Ge(111) [Fd3̄m] with a HfB₁₂(100) [Fm3̄m] overlayer; ML-r2SCAN+rVV10 with HSE06 band edges (remark: this method failed a lab check); electron barrier 0.68 eV
ZnSnSb₂(110) [I4̄2d] with a ZrB₁₂(110) [Fm3̄m] overlayer; ML-r2SCAN+rVV10 with HSE06 band edges (remark: this method failed a lab check); electron barrier 0.29 eV
Sr₃Sn₂O₇(100) [Cmcm] with a Bi(0001) [R3̄m] overlayer; ML-r2SCAN+rVV10 with HSE06 band edges (remark: this method failed a lab check); electron barrier 1.81 eV
MgO₂H₂(0001) [P3̄m1] with a TiSi₂(010) [Fddd] overlayer; ML-r2SCAN+rVV10 with HSE06 band edges (remark: this method failed a lab check); electron barrier 3.81 eV
MgS(100) [Fm3̄m] with a Pt(111) [Fm3̄m] overlayer; ML-r2SCAN+rVV10 with HSE06 band edges (remark: this method failed a lab check); electron barrier 1.57 eV
KYS₂(101̄4) [R3̄m] with a PtSi(011) [Pnma] overlayer; ML-r2SCAN+rVV10 with HSE06 band edges (remark: this method failed a lab check); electron barrier 0.96 eV
P63/mmc AuSn(10-10) on Pm-3m KZnF3(100); ML-r2SCAN+rVV10 with HSE06 band edges (remark: this method failed a lab check); electron barrier 2.50 eV
Sr₄P₂O(001) [I4/mmm] with a Pt₃Ge(101) [I4/mcm] overlayer; ML-r2SCAN+rVV10 with HSE06 band edges (remark: this method failed a lab check); electron barrier 0.76 eV
CdP₂(100) [Pna2₁] with a MoN(101̄0) [P6₃mc] overlayer; ML-r2SCAN+rVV10 with HSE06 band edges (remark: this method failed a lab check); electron barrier 0.94 eV
Y₃TaO₇(010) [C222₁] with a V₃B₄(001) [Immm] overlayer; ML-r2SCAN+rVV10 with HSE06 band edges (remark: this method failed a lab check); electron barrier 1.24 eV
Pm-3m TiRu(110) on I-42d AgAlS2(110); ML-r2SCAN+rVV10 with HSE06 band edges (remark: this method failed a lab check); electron barrier 0.90 eV
Ge(110) [Fd3̄m] with a CuSe₂(010) [Pnnm] overlayer, lattice match 3; ML-r2SCAN+rVV10 with HSE06 band edges (remark: this method failed a lab check); electron barrier 0.65 eV
CaO(100) [Fm3̄m] with a VIr₃(110) [Pm3̄m] overlayer; ML-r2SCAN+rVV10 with HSE06 band edges (remark: this method failed a lab check); electron barrier 1.79 eV
LaSF(001) [P4/nmm] with an Au(111) [Fm3̄m] overlayer; ML-r2SCAN+rVV10 with HSE06 band edges (remark: this method failed a lab check); electron barrier 0.06 eV
WSe₂(0001) [P6₃/mmc] with a Mo₂B(001) [I4/mcm] overlayer; ML-r2SCAN+rVV10 with HSE06 band edges (remark: this method failed a lab check); electron barrier 0.59 eV
SiC₂N₄(111) [Pn3̄m] with a NbO(100) [Pm3̄m] overlayer; ML-r2SCAN+rVV10 with HSE06 band edges (remark: this method failed a lab check); electron barrier 2.49 eV
ZrO₂(110) [Fm3̄m] with a Zr₂Ni(110) [I4/mcm] overlayer, lattice match 2; ML-r2SCAN+rVV10 with HSE06 band edges (remark: this method failed a lab check); electron barrier 0.77 eV
ZnS(110) [F4̄3m] with a NbAs(001) [I4₁md] overlayer; ML-r2SCAN+rVV10 with HSE06 band edges (remark: this method failed a lab check); electron barrier 1.32 eV
BaS(100) [Fm3̄m] with a HfRu(100) [Pm3̄m] overlayer; ML-r2SCAN+rVV10 with HSE06 band edges (remark: this method failed a lab check); electron barrier 0.32 eV
Ba₃P₂O₈(0001) [R3̄m] with a PtGe(011) [Pnma] overlayer, lattice match 2; ML-r2SCAN+rVV10 with HSE06 band edges (remark: this method failed a lab check); electron barrier 4.16 eV
Bi₂Al₄O₉(001) [Pbam] with a PtSi(100) [Pnma] overlayer; ML-r2SCAN+rVV10 with HSE06 band edges (remark: this method failed a lab check); electron barrier 1.42 eV
Ga₂O₃(100) [C2/m] with a NbP(001) [I4₁md] overlayer, lattice match 2; ML-r2SCAN+rVV10 with HSE06 band edges (remark: this method failed a lab check); electron barrier 0.05 eV
Fm-3m Al(100) on Cmc21 Bi2GeO5(110); ML-r2SCAN+rVV10 with HSE06 band edges (remark: this method failed a lab check); electron barrier 0.30 eV
BeO(112̄0) [P6₃mc] with a NiB(010) [Cmcm] overlayer; ML-r2SCAN+rVV10 with HSE06 band edges (remark: this method failed a lab check); electron barrier 5.32 eV